Calculated results with some random noise added

Within approximate HSE06, a Be_Si substitution next to S replacing a C atom in 4H-SiC is found to have a reaction energy gain for Be_Si(-2) + S_C(+2) → Be_Si–S_C(0) of 3.17 eV.

Within approximate HSE06, the Si_Hf-Si_Hf pair in baddeleyite-type HfO2 is found to have a pair binding energy at total charge -2 of 0.42 eV.

Within approximate HSE06, the Hf_Ga substitutional defect directly beside the Ge_Ga substitutional defect in β-Ga2O3 is found to have a binding energy (positive if they attract) (Fermi level at the host's own trapped hole's level) of -0.14 eV.

The nearest-neighbour pair of an interstitial H atom and the V_Ge defect in diamond-cubic Ge (Fd-3m) was studied in approximate HSE06, where its -1/-2 charge-state transition energy above the VBM equals -0.07 eV.